These calculated values have been blurred a little, so none is exact

With approximate HSE06, we obtain for nitrogen on the oxygen site beside a F_O substitution in α-quartz SiO2 in P3221 (remark: F_O–N_O(+1) has rearranged away from the named sites; F_O–N_O(0) has rearranged away from the named sites) a ε(+1/0) measured down from the conduction band edge of 6.9 eV.

Calculations on sulfur substituting for oxygen in quartz-type GeO2 with approximate HSE06 (remark: the host may rearrange around S_O(+2)) yield a transition level below conduction band (+2/+1) of 3.95 eV.

With approximate HSE06, we obtain for the Si-on-Al substitution directly beside the La_Al substitutional defect in α-Al2O3 a transition level below conduction band (+3/+2) of 8.08 eV.

With approximate HSE06, we obtain for the B_Al-Zr_Al complex in wurtzite AlN (remark: some electrons of B_Al–Zr_Al(-2) may be the host's own) a ε(-1/-2) measured down from the conduction band edge of -0.35 eV.

With approximate HSE06, we obtain for interstitial F next to interstitial F in CaF2 in Fm-3m a ε(-1/-2) measured down from the conduction band edge of 7.32 eV.

Calculations on a complex of Hf on the Si site and a N vacancy in β-Si3N4 with approximate HSE06 yield a charge transition level (-2/-3) below the conduction band minimum of 0.44 eV.

With approximate HSE06, we obtain for a Si_Zr substitution beside a Sc_Zr substitution in monoclinic ZrO2 (remark: some electrons of Sc_Zr–Si_Zr(-2) may be the host's own; some electrons of Sc_Zr–Si_Zr(-3) may be the host's own) a charge transition level (-2/-3) below the conduction band minimum of 0.82 eV.

With approximate HSE06, we obtain for Ca on Hf's site next to Ta on Hf's site in monoclinic HfO2 a -2/-3 transition level relative to the CBM (downward) of 0.57 eV.